Approximate values from a learned model for possibly hypothetical materials (not first-principles results):

We ran ML-DFT-r2SCAN on a V₃Ba gate on a-HfO₂, with 2 O/nm² at the interface (remark: a learned potential made the glass) and found that its ideal work of separation with unrelaxed surfaces is 2.57 J m-2. When a crystalline MoNb gate on a-Al₂O₃, with 4.5 O/nm² at the interface is calculated with ML-DFT-r2SCAN (remark: a learned potential made the glass), the ideal work of separation with unrelaxed surfaces is 2.03 J m-2. We ran ML-DFT-r2SCAN on largely disordered GaW on amorphous HfO2 (remark: a learned potential made the glass) and found that its ideal work of separation with unrelaxed surfaces is 1.41 J m-2. We ran ML-DFT-r2SCAN on a Zr₃Be gate on a-HfO₂ (remark: a learned potential made the glass) and found that its ideal work of separation with unrelaxed surfaces is 3.67 J m-2. When a W₃Cr gate on a-ZrO₂ is calculated with ML-DFT-r2SCAN (remark: a learned potential made the glass), the ideal work of separation with unrelaxed surfaces is 3.16 J m-2. We ran ML-DFT-r2SCAN on a crystalline Nb₃MoN₄ gate on a-SiO₂ (remark: a learned potential made the glass) and found that its ideal work of separation with unrelaxed surfaces is 0.92 J m-2. We ran ML-DFT-r2SCAN on a crystalline Mo₃LuN₄ gate on a-Al₂O₃ (remark: a learned potential made the glass) and found that its ideal work of separation with unrelaxed surfaces is 1.67 J m-2. We ran ML-DFT-r2SCAN on a crystalline NbZr gate on a-HfSiO₄ (remark: a learned potential made the glass) and found that its ideal work of separation with unrelaxed surfaces is 2.74 J m-2. We ran ML-DFT-r2SCAN on Ti3Ba on amorphous Al2O3 (remark: a learned potential made the glass) and found that its ideal work of separation with unrelaxed surfaces is 2.24 J m-2. When a Sr₃Ag gate on a-SiO₂ is calculated with ML-DFT-r2SCAN (remark: a learned potential made the glass), the ideal work of separation with unrelaxed surfaces is 2.75 J m-2. We ran ML-DFT-r2SCAN on crystalline NbPt on amorphous Al2O3 (remark: a learned potential made the glass) and found that its ideal work of separation with unrelaxed surfaces is 2.91 J m-2. We ran ML-DFT-r2SCAN on a crystalline TiWN₂ gate on a-HfSiO₄, with 7 O/nm² at the interface (remark: a learned potential made the glass) and found that its ideal work of separation with unrelaxed surfaces is 2.80 J m-2. We ran ML-DFT-r2SCAN on a Sb₃Pb gate on a-HfO₂, with 4.5 O/nm² at the interface (remark: a learned potential made the glass) and found that its ideal work of separation with unrelaxed surfaces is 2.05 J m-2. When largely disordered Ni3Zr on amorphous HfO2 is calculated with ML-DFT-r2SCAN (remark: a learned potential made the glass), the ideal work of separation with unrelaxed surfaces is 3.46 J m-2. When a crystalline Ta₃HfN₄ gate on a-Al₂O₃ is calculated with ML-DFT-r2SCAN (remark: a learned potential made the glass), the ideal work of separation with unrelaxed surfaces is 1.04 J m-2. We ran ML-DFT-r2SCAN on a crystalline Ni₃Ti gate on a-HfO₂, with 7 O/nm² at the interface (remark: a learned potential made the glass) and found that its ideal work of separation with unrelaxed surfaces is 3.93 J m-2. When a CdHf gate on a-HfSiO₄ is calculated with ML-DFT-r2SCAN (remark: a learned potential made the glass), the ideal work of separation with unrelaxed surfaces is 0.92 J m-2. When a TiTl gate on a-HfO₂, with 7 O/nm² at the interface is calculated with ML-DFT-r2SCAN (remark: a learned potential made the glass), the ideal work of separation with unrelaxed surfaces is 3.42 J m-2. We ran ML-DFT-r2SCAN on a Fe₃Sr gate on a-SiO₂ (remark: a learned potential made the glass) and found that its ideal work of separation with unrelaxed surfaces is 2.10 J m-2. When a TcTi gate on a-Al₂O₃ is calculated with ML-DFT-r2SCAN (remark: a learned potential made the glass), the ideal work of separation with unrelaxed surfaces is 3.04 J m-2. When crystalline PtTa on amorphous HfO2 is calculated with ML-DFT-r2SCAN (remark: a learned potential made the glass), the ideal work of separation with unrelaxed surfaces is 3.58 J m-2. When a Re₃La gate on a-Al₂O₃ is calculated with ML-DFT-r2SCAN (remark: a learned potential made the glass), the ideal work of separation with unrelaxed surfaces is 2.29 J m-2. We ran ML-DFT-r2SCAN on Mg3Si on amorphous HfSiO4 with 2 O/nm² between them (remark: a learned potential made the glass) and found that its ideal work of separation with unrelaxed surfaces is 2.03 J m-2. We ran ML-DFT-r2SCAN on a Zn₃Ti gate on a-HfO₂ (remark: a learned potential made the glass) and found that its ideal work of separation with unrelaxed surfaces is 1.88 J m-2. We ran ML-DFT-r2SCAN on a MgMo gate on a-HfSiO₄ (remark: a learned potential made the glass) and found that its ideal work of separation with unrelaxed surfaces is 1.41 J m-2. When a crystalline Ti₃WN₄ gate on a-HfSiO₄, with 4.5 O/nm² at the interface is calculated with ML-DFT-r2SCAN (remark: a learned potential made the glass), the ideal work of separation with unrelaxed surfaces is 2.91 J m-2. When Ni3Nb on amorphous HfO2 is calculated with ML-DFT-r2SCAN (remark: a learned potential made the glass), the ideal work of separation with unrelaxed surfaces is 2.35 J m-2. We ran ML-DFT-r2SCAN on Co3Sr on amorphous HfSiO4 (remark: a learned potential made the glass) and found that its ideal work of separation with unrelaxed surfaces is 1.83 J m-2. When a Ta₃In gate on a-ZrO₂, with 7 O/nm² at the interface is calculated with ML-DFT-r2SCAN (remark: a learned potential made the glass), the ideal work of separation with unrelaxed surfaces is 2.57 J m-2. When a Ba₃Ni gate on a-HfO₂, with 2 O/nm² at the interface is calculated with ML-DFT-r2SCAN (remark: a learned potential made the glass), the ideal work of separation with unrelaxed surfaces is 2.53 J m-2. When a largely disordered CrRe gate on a-Al₂O₃, with 4.5 O/nm² at the interface is calculated with ML-DFT-r2SCAN (remark: a learned potential made the glass), the ideal work of separation with unrelaxed surfaces is 2.02 J m-2. When BaLa on amorphous Al2O3 with 2 O/nm² between them is calculated with ML-DFT-r2SCAN (remark: a learned potential made the glass), the ideal work of separation with unrelaxed surfaces is 2.70 J m-2.